Estimates for ideal, clean interfaces

## zinc-blende zinc telluride (100) covered by hexagonal Ta5N6(0001)
ML-r2SCAN+rVV10 results
remark: this method failed a lab check: work of separation
interfacial work of separation: 1.99 J/m^2

## zircon-type gadolinium vanadate (110) covered by tetragonal SrAu2O4(100)
ML-r2SCAN+rVV10 results
interfacial work of separation: 1.97 J/m^2

## hexagonal BaAg5(10-10) covered by tetragonal yttrium disilicide (103)
ML-r2SCAN+rVV10 results
interfacial work of separation: 1.53 J/m^2

## cubic indium antimonide (111)A covered by hexagonal zirconium diboride (10-11)
ML-r2SCAN+rVV10 results
remark: this method failed a lab check: work of separation
interfacial work of separation: 1.72 J/m^2

## Cmcm SrSn(010) on P63/mmc PtSn(10-11)
ML-r2SCAN+rVV10 results
interfacial work of separation: 1.73 J/m^2

## cubic copper(I) bromide (110) covered by B27-TiB(001)
ML-r2SCAN+rVV10 results
remark: this method failed a lab check: work of separation
interfacial work of separation: 2.14 J/m^2

## I4/m Nb5Te4(110) on I4/mmm NbPd3(101)
ML-r2SCAN+rVV10 results
interfacial work of separation: 2.36 J/m^2

## cubic silver chloride (100) covered by hexagonal SrAg5(10-10)
ML-r2SCAN+rVV10 results
remark: this method failed a lab check: work of separation
interfacial work of separation: 1.52 J/m^2

## hexagonal dysprosium(10-11) covered by hexagonal praseodymium(0001)
ML-r2SCAN+rVV10 results
interfacial work of separation: 2.2 J/m^2

## hexagonal molybdenum ditelluride (0001) covered by hexagonal Ta4AlC3(0001)
ML-r2SCAN+rVV10 results
remark: this method failed a lab check: work of separation
interfacial work of separation: 1.6 J/m^2

## Ga(010) on B-ended NbB2(0001) (aluminium diboride structure)
ML-r2SCAN+rVV10 results
remark: this method has passed no lab check, and failed one on pairs that react
interfacial work of separation: 2.42 J/m^2

## Fd-3m MgCu2(100) on I4/mmm Sr4As2O(001)
ML-r2SCAN+rVV10 results
remark: this method failed a lab check: work of separation
interfacial work of separation: 1.85 J/m^2

## Cu3Au-type PaIr3(110) covered by fcc aluminum(100)
ML-r2SCAN+rVV10 results
interfacial work of separation: 5.01 J/m^2

## cubic aluminum phosphide (100) covered by monoclinic Sr2Ru3O10(10-1)
ML-r2SCAN+rVV10 results
remark: this method failed a lab check: work of separation
interfacial work of separation: 3.14 J/m^2

## orthorhombic Hf3AlN(001) covered by cubic LaZn(100)
ML-r2SCAN+rVV10 results
interfacial work of separation: 2.74 J/m^2

## CuAu(101)/α-silicon nitride-type silicon nitride (0001) interface
ML-r2SCAN+rVV10 results
remark: this method failed its lab check
interfacial work of separation: 1.17 J/m^2

## nickel(001)/V-terminated vanadium diboride (0001) interface
ML-r2SCAN+rVV10 results
remark: this method has passed no lab check, and failed one on pairs that react
interfacial work of separation: 5.72 J/m^2

## cubic lanthanum phosphide (100) covered by cubic scandium trialuminide (110)
ML-r2SCAN+rVV10 results
remark: this method failed a lab check: work of separation
interfacial work of separation: 1.28 J/m^2

## Ag(001) on Mo2N(101) (anti-anatase structure)
ML-r2SCAN+rVV10 results
remark: this method has passed no lab check, and failed one on pairs that react
interfacial work of separation: 2.14 J/m^2

## hexagonal aluminum nitride (11-20) covered by cubic lanthanum(110)
ML-r2SCAN+rVV10 results
remark: this method failed a lab check: work of separation
interfacial work of separation: 1.97 J/m^2

## I41md TaAs(101) on P63mc AlN(0001)A
ML-r2SCAN+rVV10 results
remark: this method failed a lab check: work of separation
interfacial work of separation: 2.59 J/m^2

## cubic magnesium selenide (100) covered by AuCu3-type TmIn3(110)
ML-r2SCAN+rVV10 results
remark: this method failed a lab check: work of separation
interfacial work of separation: 0.81 J/m^2

## tetragonal TaMoN(001) covered by hexagonal LaCu2(10-11)
ML-r2SCAN+rVV10 results
interfacial work of separation: 1.74 J/m^2

## monoclinic copper germanium sulfide (010) covered by hexagonal technetium(0001)
ML-r2SCAN+rVV10 results
remark: this method failed a lab check: work of separation
interfacial work of separation: 2.78 J/m^2